Surrogate-model predictions

Within ML-predicted r2SCAN+rVV10, a Cd(0001) [P63/mmc]/RbCaF3(100) [Pm-3m] stack (remark: this method failed a lab check: work of separation) is found to have a work of separation of 0.32 J m⁻².
a NiMnSb(110) [F-43m]/Ni3Se2(10-11) [R32] stack was studied in ML-predicted r2SCAN+rVV10, where its work of separation equals 1.5 J m⁻².
Within ML-predicted r2SCAN+rVV10, Imm2 Cu2GeTe3(121) on Pnma SnSe(100) (remark: this method failed a lab check: work of separation) is found to have a work of separation of 0.34 J m⁻².
Within ML-predicted r2SCAN+rVV10, a Ti3InN(100) [Pm-3m]/AuSn4(110) [Ccce] stack is found to have a work of separation of 2.31 J m⁻².
a Pb(111) [Fm-3m]/Mg2Si(110) [Fm-3m] stack was studied in ML-predicted r2SCAN+rVV10 (remark: this method failed a lab check: work of separation), where its work of separation equals 1.01 J m⁻².
Pna21 BiInO3(010) on Cmc21 BaMgF4(010) was studied in ML-predicted r2SCAN+rVV10, where its work of separation equals 0.73 J m⁻².
Within ML-predicted r2SCAN+rVV10, a Ni2Si(100) [Pnma]/Nb4AlC3(0001) [P63/mmc] stack is found to have a work of separation of 4.43 J m⁻².
Within ML-predicted r2SCAN+rVV10, Fddd TiSi2(010) on Ibam V6Si5(110) is found to have a work of separation of 3.58 J m⁻².
Within ML-predicted r2SCAN+rVV10, an YbHg(111) [Pm-3m]/LuMg(100) [Pm-3m] stack is found to have a work of separation of 2.31 J m⁻².
Within ML-predicted r2SCAN+rVV10, P4/mmm MnPt(110) on I4/mcm W5Si3(100) is found to have a work of separation of 3.02 J m⁻².
Within ML-predicted r2SCAN+rVV10, a SmSI(0001) [R-3m]/Pb2OClF(111) [Cmme] stack is found to have a work of separation of 0.2 J m⁻².
Within ML-predicted r2SCAN+rVV10, Zn(0001) on RhSi(110) (FeSi structure) (remark: this method has passed no lab check, and failed one on pairs that react) is found to have a work of separation of 1.92 J m⁻².
Within ML-predicted r2SCAN+rVV10, a Co2MnGa(100) [Fm-3m]/Au(100) [Fm-3m] stack is found to have a work of separation of 3.8 J m⁻².
Within ML-predicted r2SCAN+rVV10, Pm-3m FeNi3(100) on P4/mbm RbAlF4(001) (remark: this method failed a lab check: work of separation) is found to have a work of separation of 0.18 J m⁻².
Within ML-predicted r2SCAN+rVV10, a HfIr3(100) [Pm-3m]/MgAs4(101) [P41212] stack (remark: this method failed a lab check: work of separation) is found to have a work of separation of 3.18 J m⁻².
Within ML-predicted r2SCAN+rVV10, a TaTe2(20-1) [C2/m]/Co2B(211) [I4/mcm] stack is found to have a work of separation of 1.23 J m⁻².
a Cd(10-10) [P63/mmc]/Rh(100) [Fm-3m] stack was studied in ML-predicted r2SCAN+rVV10, where its work of separation equals 3.48 J m⁻².
a FePt(001) [P4/mmm]/CsPbBr3(010) [Pnma] stack was studied in ML-predicted r2SCAN+rVV10 (remark: this method failed a lab check: work of separation), where its work of separation equals 1.42 J m⁻².
Within ML-predicted r2SCAN+rVV10, a FeSn(10-10) [P6/mmm]/Na2S(111) [Fm-3m] stack (remark: this method failed a lab check: work of separation) is found to have a work of separation of 0.4 J m⁻².
Within ML-predicted r2SCAN+rVV10, a Pd2Ge(10-10) [P-62m]/Nb4N5(100) [I4/m] stack is found to have a work of separation of 2.28 J m⁻².
a CaZn2As2(0001) [P-3m1]/ZnV2O6(201) [C2/m] stack was studied in ML-predicted r2SCAN+rVV10, where its work of separation equals 0.73 J m⁻².
a MgAu(110) [Pm-3m]/Zr3AlN(010) [Cmcm] stack was studied in ML-predicted r2SCAN+rVV10, where its work of separation equals 3 J m⁻².
a Bi2TeO6(110) [Cmce]/CaMg2N2(10-11) [P-3m1] stack was studied in ML-predicted r2SCAN+rVV10, where its work of separation equals 1.43 J m⁻².
Within ML-predicted r2SCAN+rVV10, a LaSb(100) [Fm-3m]/ZrS(001) [P4/nmm] stack is found to have a work of separation of 0.62 J m⁻².
a Cu(110) [Fm-3m]/Ni3S2(21-31) [R32] stack was studied in ML-predicted r2SCAN+rVV10, where its work of separation equals 1.68 J m⁻².
Fm-3m HfC(100) on Fm-3m Ag(111) was studied in ML-predicted r2SCAN+rVV10, where its work of separation equals 1.61 J m⁻².
a SiC(110) [F-43m]/Sc2S3(001) [Fddd] stack was studied in ML-predicted r2SCAN+rVV10, where its work of separation equals 1.12 J m⁻².
Within ML-predicted r2SCAN+rVV10, a Pt2Ge(10-10) [P-62m]/Pt(110) [Fm-3m] stack is found to have a work of separation of 3.88 J m⁻².
Within ML-predicted r2SCAN+rVV10, a TaNi3(001) [Pmmn]/PtF4(100) [Fdd2] stack (remark: this method failed a lab check: work of separation) is found to have a work of separation of 2.41 J m⁻².
Within ML-predicted r2SCAN+rVV10, the Cu(001)/VN(001) (rock salt type) interface (remark: this method has passed no lab check, and failed one on pairs that react) is found to have a work of separation of 1.87 J m⁻².
a PtAl(110) [P213]/Ag(100) [Fm-3m] stack was studied in ML-predicted r2SCAN+rVV10, where its work of separation equals 2.2 J m⁻².
Within ML-predicted r2SCAN+rVV10, a VN(100) [Fm-3m]/CdBr2(0001) [P63mc] [4H polytype] stack (remark: this method failed a lab check: work of separation) is found to have a work of separation of 0.37 J m⁻².